Values estimated by a neural network (not calculations).

Task: estimate the ML-r2SCAN with HSE06 band edges result for a nitrogen atom occupying an oxygen lattice site (N_{O}) in O6Sr3W [P2_1/c, no. 14] (remark: further charges may be stable).
Answer: transition level ε(+1/0) measured from the VBM 1.90 eV

Q: What does ML-HSE06 give for a europium atom occupying a mercury lattice site (Eu_{Hg}) in cinnabar-type HgTe (remark: further charges may be stable)?
A: The transition level ε(+1/0) measured from the VBM is 0.38 eV.

Q: What does ML-HSE06 give for a magnesium atom occupying a copper lattice site (Mg_{Cu}) in CuO3Si [C2/m, no. 12] (remark: further charges may be stable)?
A: The transition level ε(+1/0) measured from the VBM is 1.81 eV.

Q: What does ML-HSE06 give for a samarium atom occupying a zinc lattice site (Sm_{Zn}) in BeN4Si2Zn [I-4, no. 82] (remark: further charges may be stable; 4f levels left out)?
A: The transition level ε(+1/0) measured from the VBM is 4.55 eV.

Q: What does ML-HSE06 give for an oxygen atom occupying a sulfur lattice site (O_{S}) in stannite-type Cu2HgS4Sn (remark: further charges may be stable)?
A: The transition level ε(+1/0) measured from the VBM is 0.04 eV.

Task: estimate the ML-HSE06 result for a copper atom occupying a zinc lattice site (Cu_{Zn}) in Cd2SSe2Zn [Cmc2_1, no. 36] (remark: further charges may be stable).
Answer: transition level ε(+1/0) measured from the VBM 0.01 eV

Q: What does ML-HSE06 give for antisite chromium on the germanium sublattice (Cr_{Ge}) in CrGeO4 [I4_1/a, no. 88] (remark: further charges may be stable)?
A: The transition level ε(+1/0) measured from the VBM is 0.48 eV.

Task: estimate the ML-r2SCAN+rVV10 with HSE06 band edges result for O on Te's site in Ag2BeGeTe2S2 [C2] (remark: further charges may be stable).
Answer: transition level ε(+1/0) measured from the VBM 0.09 eV

Q: What does ML-DD-RSH-CAM give for an iron atom occupying a copper lattice site (Fe_{Cu}) in Al2Cu2SSe3 [C2, no. 5] (remark: further charges may be stable)?
A: The transition level ε(+1/0) measured from the VBM is 2.25 eV.

Task: estimate the ML-r2SCAN with HSE06 band edges result for interstitial P in GaAl2P3 [Cc] (remark: further charges may be stable).
Answer: transition level ε(+1/0) measured from the VBM 1.10 eV

Task: estimate the ML-r2SCAN with HSE06 band edges result for a platinum atom occupying a tellurium lattice site (Pt_{Te}) in Ca5Nb2Te6 [Pbam, no. 55] (remark: further charges may be stable).
Answer: transition level ε(+1/0) measured from the VBM 0.21 eV

Q: What does ML-HSE06 give for a strontium atom occupying a rubidium lattice site (Sr_{Rb}) in RbBr·H2O [Pmma, no. 51] (remark: further charges may be stable)?
A: The transition level ε(+1/0) measured from the VBM is 5.78 eV.

Q: What does ML-DD-RSH-CAM give for S on Cs's site in CsRbSm2S4 [P-1] (remark: further charges may be stable; 4f levels left out)?
A: The transition level ε(+1/0) measured from the VBM is 1.36 eV.

Task: estimate the ML-DD-RSH-CAM result for a selenium atom occupying an oxygen lattice site (Se_{O}) in C2CaO4 [Pmna, no. 53] (remark: further charges may be stable).
Answer: transition level ε(+1/0) measured from the VBM 2.95 eV

Q: What does ML-r2SCAN+rVV10 with HSE06 band edges give for a nitrogen atom occupying a selenium lattice site (N_{Se}) in Bi2Se3 [R-3m, no. 166] (remark: further charges may be stable)?
A: The transition level ε(+1/0) measured from the VBM is 0.01 eV.

Task: estimate the ML-r2SCAN with HSE06 band edges result for Pr on Ba's site in BaGeSi3O9 [P-6c2] (remark: further charges may be stable; 4f levels left out).
Answer: transition level ε(+1/0) measured from the VBM 4.69 eV